Read every value below as a machine-learned estimate of what the stated method would give, not as a calculation or measurement. Some random noise has been added.

Within ML-predicted HSE06 hybrid DFT, the Eb for neutral defects (energy cost of separating the pair) for the (Mo(i) + O(Si)) complex in Si-I comes to 2.2 eV.
The attachment energy (one extra neutral interstitial joining a neutral cluster, positive if bound) obtained with ML-predicted HSE06 hybrid DFT for Si-I containing the Nb_i defect attached to a complex of one vacancy and one As on adjoining lattice sites is 3.0 eV.
According to ML-predicted HSE06 hybrid DFT, the interstitial trapping energy (energy before capture minus energy after, neutral charge states throughout) for the vacancy-centred PV cluster in Si after capturing interstitial Pd equals about 4.2 eV.
Using ML-predicted HSE06 hybrid DFT, we find that the pair binding energy (neutral defects, isolated defects minus complex) for an iron–nickel defect pair (Feᵢ–Ni_Ge) in zinc-blende SiGe (alloy in an ordered configuration) is 1.7 eV.
The sequential binding energy (energy with which the preformed neutral cluster holds one further neutral interstitial) for the B_i defect trapped by the vacancy-dopant cluster B3V in diamond cubic Si, according to ML-predicted HSE06 hybrid DFT, is 5.0 eV.
The short answer is that the ML-predicted HSE06 hybrid DFT vacancy-dopant cluster binding energy (amount by which the neutral cluster lies below all its isolated neutral parts) for a vacancy decorated with three B on adjacent substitutional sites in silicon (Si) is about 1.76 eV.
The ML-predicted HSE06 hybrid DFT value of the binding energy of the complex (neutral defects, positive means attraction) for the Zn_Ge-La_Ge complex in α-Ge is 1.3 eV.
As for a single SiSn2V defect in germanium (Ge) (remark: all defects neutral), the overall binding energy with ML-predicted HSE06 hybrid DFT comes out at 1.7 eV.
If you need the binding energy (positive if they attract) (between neutral defects) for the Se–Cr complex (Se_Ge–Cr_Ge) in Ge (germanium), ML-predicted HSE06 hybrid DFT gives about 1.7 eV.
With exchange and correlation described by ML-predicted HSE06 hybrid DFT, the binding energy (positive if they attract) (between neutral defects) for a complex of a boron dopant on a germanium site and a hydrogen interstitial in zinc-blende GeSi (an ordered alloy) is about 1.70 eV.
The ML-predicted HSE06 hybrid DFT prediction for the incremental binding energy (separate cluster and interstitial minus the combined complex, all neutral) of the Se4V cluster in diamond cubic Si (Fd-3m) after capturing a single S interstitial is about 1.1 eV.
Next is the Cr–Ru complex (Cr_i–Ru_i) in zincblende Si0.5Ge0.5 (ordered arrangement of the alloy atoms), where ML-predicted HSE06 hybrid DFT puts the binding energy E_b (energy cost of separating the pair) for neutral defects at 1.2 eV.
The table lists the ML-predicted HSE06 hybrid DFT pairing energy (energy cost of separating the pair) for neutral pair from neutral constituents for the Nb_Si-C_Si associate in diamond cubic Si as 1.6 eV.
Using ML-predicted HSE06 hybrid DFT, we find that the binding energy (positive if they attract) (between neutral defects) for Ca on Ge's site next to Ga on Si's site in zinc-blende SiGe (F-43m, an ordered alloy) is 0.7 eV.
Question: For the Li_i defect bound to a cluster of four Ga substituted next to a vacancy in diamond-cubic germanium (Fd-3m) (remark: all defects neutral), what is the incremental interstitial binding energy in ML-predicted HSE06 hybrid DFT? Answer: about 1.20 eV.
